Surrogate-model predictions

ML-HSE06 gives the F_O-Ga_i pair in monoclinic Ga2O3 a binding energy (positive if they attract) (F_O(+1) + Ga_i(+3) → F_O–Ga_i(+4)) of -1.16 eV.

surrogate HSE06 predicts that the Te_Ge-V_Ge pair in diamond-cubic Ge (Fd-3m) (remark: shallow levels aren't counted) has a transition level above valence band (-1/-2) of 0.43 eV.

ML-predicted HSE06 gives Ba substituting for Si and Nb at a site normally held by Si side by side in β-Si3N4 (remark: shallow levels aren't counted) a -2/-3 ionization level above the VBM of 5.17 eV.

ML-estimated HSE06 gives As migration by the interstitial mechanism in CaF2 (Fm-3m) (fluorite-type, charge +1) a kinetic barrier to long-range diffusion of 1.24 eV.

surrogate HSE06 predicts that Cd on Al's site next to Ge on Al's site in α-Al2O3 (remark: shallow levels aren't counted) has a 0/-2 level, VBM-referenced of 6.05 eV.

ML-predicted HSE06 predicts that the F_O substitutional defect directly beside La on the Hf sublattice in monoclinic HfO2 has a binding energy for F_O(-1) + La_Hf(-1) → F_O–La_Hf(-2) of 0.54 eV.

estimated HSE06 gives the Ag_C-Ge_C pair in diamond (remark: shallow levels aren't counted) a 0/-1 ionization level above the VBM of 1.77 eV.

ML-predicted HSE06 predicts that O on the As site beside Hf on the Ga site in zinc-blende GaAs has a Fermi-level-dependent binding energy at mid-gap of 0.59 eV.

estimated HSE06 gives the 0 state of Fe on interstitial sites in wurtzite GaN a migration enthalpy of 0.92 eV.

ML-HSE06 gives the As_Si-S_C pair in 4H-SiC (remark: shallow levels aren't counted) a location of ε(+3/+2) above the valence band edge of 1.29 eV.

ML-predicted HSE06 predicts that an extra, interstitial O atom beside a Ge_Hf substitution in HfZrO4 (Pc) (an ordered alloy) has a binding energy associated with Ge_Hf(0) + O_i(+2) → Ge_Hf–O_i(+2) of 0.72 eV.

estimated HSE06 gives the Mg_Ga-Si_In complex in InGaZnO4 (P2/m) (an ordered alloy) a Fermi-level-dependent binding energy at the valence band's top of 0.32 eV.